Machine-learning estimates, not calculations

| formula | functional | remark | result |
|---|---|---|---|
| SiC (10−10) (4H type)–Cr (110) interface | ML-estimated r²SCAN+rVV10 | this method failed its lab check | work of interfacial separation per unit area 3.45 J m-2 |
| spinel ZnCr<sub>2</sub>O<sub>4</sub> (100) covered by cubic ZrRu (110) | ML-estimated r²SCAN+rVV10 | this method failed a lab check: work of separation | interface separation energy 3.46 J m-2 |
| Fm-3m Th(110) on Ama2 Sr2SnS4(100) | ML-estimated r²SCAN+rVV10 | this method failed a lab check: work of separation | interface separation energy 2.07 J m-2 |
| cubic CoAl (100) covered by cubic MgPd (111) | ML-estimated r²SCAN+rVV10 | - | interface separation energy 3.65 J m-2 |
| Sr-terminated orthorhombic perovskite-structured SrZrO<sub>3</sub> (010)–Cu<sub>3</sub>Au (111) interface | ML-estimated r²SCAN+rVV10 | this method failed a lab check: a work of adhesion's change between two substrates | work of interfacial separation per unit area 0.95 J m-2 |
| P63/mmc Tb(10-10) on Cmcm VB(010) | ML-estimated r²SCAN+rVV10 | - | interface separation energy 3.9 J m-2 |
| Mg(0001) on WSi2(001) (molybdenum disilicide structure) | ML-estimated r²SCAN+rVV10 | this method has passed no lab check, and failed one on pairs that react | work of interfacial separation per unit area 2.12 J m-2 |
| cubic ThN (111) covered by tetragonal CuAl<sub>2</sub> (110) | ML-estimated r²SCAN+rVV10 | - | interface separation energy 2.86 J m-2 |
| P4/mmm MnPt(101) on R-3m Ti5Al2C3(0001) | ML-estimated r²SCAN+rVV10 | - | interface separation energy 4.26 J m-2 |
| hexagonal ScTe (10-10) covered by trigonal ZrTe<sub>2</sub> (0001) | ML-estimated r²SCAN+rVV10 | - | interface separation energy 0.26 J m-2 |
| orthorhombic Sr<sub>2</sub>Sn (001) covered by trigonal Ti<sub>6</sub>O (0001) | ML-estimated r²SCAN+rVV10 | this method failed a lab check: work of separation | interface separation energy 1.77 J m-2 |
| Cu3Au-type VIr<sub>3</sub> (111) covered by L12 NbRh<sub>3</sub> (100) | ML-estimated r²SCAN+rVV10 | - | interface separation energy 5.43 J m-2 |
| tetragonal Sr<sub>2</sub>TiO<sub>4</sub> (001) covered by cubic GaAs (100) | ML-estimated r²SCAN+rVV10 | - | interface separation energy 1.17 J m-2 |
| orthorhombic TiGe<sub>2</sub> (010) covered by hexagonal LaCu<sub>2</sub> (10-10) | ML-estimated r²SCAN+rVV10 | - | interface separation energy 2.91 J m-2 |
| tetragonal Ga<sub>2</sub>AsP (001) [zincblende (100)] covered by tetragonal Ca<sub>2</sub>ZnN<sub>2</sub> (001) | ML-estimated r²SCAN+rVV10 | - | interface separation energy 1.16 J m-2 |
| Cmcm TaB(111) on F-43m TaRuSb(110) | ML-estimated r²SCAN+rVV10 | this method failed a lab check: work of separation | interface separation energy 3.79 J m-2 |
| Cu3Au-type HfIr<sub>3</sub> (100) covered by rhombohedral PdCoO<sub>2</sub> (0001) | ML-estimated r²SCAN+rVV10 | - | interface separation energy 5.67 J m-2 |
| anti-ThCr2Si2-type La<sub>2</sub>BiO<sub>2</sub> (101) covered by cubic Sr<sub>3</sub>SnO (110) | ML-estimated r²SCAN+rVV10 | - | interface separation energy 1.27 J m-2 |
| orthorhombic Ti<sub>6</sub>Ge<sub>5</sub> (110) covered by hexagonal Ta<sub>5</sub>N<sub>6</sub> (0001) | ML-estimated r²SCAN+rVV10 | - | interface separation energy 2.66 J m-2 |
| MgCu2-type ZrW<sub>2</sub> (100) covered by cubic SrTl (100) | ML-estimated r²SCAN+rVV10 | - | interface separation energy 2.88 J m-2 |
| face-centered cubic Th (110) covered by FeB-type TiB (101) | ML-estimated r²SCAN+rVV10 | - | interface separation energy 3.22 J m-2 |
| tetragonal CuBSe<sub>2</sub> (110) covered by CsCl-type HoRh (110) | ML-estimated r²SCAN+rVV10 | this method failed a lab check: work of separation | interface separation energy 1.74 J m-2 |
| cubic ScAl<sub>3</sub> (100) covered by TaN (10-11) (P-62m) | ML-estimated r²SCAN+rVV10 | - | interface separation energy 2.91 J m-2 |
| R-3m Pt3Te4(0001) on Pmmn Ag3Sn(100) | ML-estimated r²SCAN+rVV10 | - | interface separation energy 0.85 J m-2 |
| tetragonal Ca<sub>2</sub>ZnN<sub>2</sub> (001) covered by cubic BaO (100) | ML-estimated r²SCAN+rVV10 | - | interface separation energy 0.67 J m-2 |
| rutile-type CoF<sub>2</sub> (110) covered by cubic NaBr (100) | ML-estimated r²SCAN+rVV10 | - | interface separation energy 0.5 J m-2 |
| I4/mmm Y2BiO2(101) on I4/mmm TiAl3(112) | ML-estimated r²SCAN+rVV10 | - | interface separation energy 1.34 J m-2 |
| molybdenum disilicide-structured MoSi<sub>2</sub> (101)–Mo (110) interface | ML-estimated r²SCAN+rVV10 | this method has passed no lab check, and failed one on pairs that react | work of interfacial separation per unit area 4.38 J m-2 |
| I4/mmm SrGa4(103) on Pm-3m BaZrO3(100) | ML-estimated r²SCAN+rVV10 | this method failed a lab check: work of separation | interface separation energy 1.1 J m-2 |
| Fd-3m LaRh2(100) on I4/mmm K2MgH4(001) | ML-estimated r²SCAN+rVV10 | this method failed a lab check: work of separation | interface separation energy 0.86 J m-2 |
| cubic La (110) covered by tetragonal Cr<sub>5</sub>B<sub>3</sub> (101) | ML-estimated r²SCAN+rVV10 | - | interface separation energy 3.51 J m-2 |
| C49-structured HfSi<sub>2</sub> (111)–In (101) interface | ML-estimated r²SCAN+rVV10 | this method has passed no lab check, and failed one on pairs that react | work of interfacial separation per unit area 1.39 J m-2 |